# Neural-network predictions for materials that may not exist (not first-principles results)

## SrBi2O4 (space group C2/m), silicon-for-bismuth substitution, in the growth that favours it most
ML-r2SCAN+rVV10 with HSE06 band edges results
remark: further charges may be stable
energy of formation for net charge -1 with the electron chemical potential at the VBM: 6.24 eV

## LiW6 (space group Cmcm)
ML-DFT-r2SCAN results
cohesive energy of the solid: 6.98 eV/atom

## NiAgF3 (space group Pnma), (100) facet
ML-DFT-r2SCAN results
occupied surface-state energy referenced to the valence band top: 0.246 eV

## Hf4VTe8 (space group R-3m)
ML-r2SCAN+rVV10 results
μ_0M: 0.018 T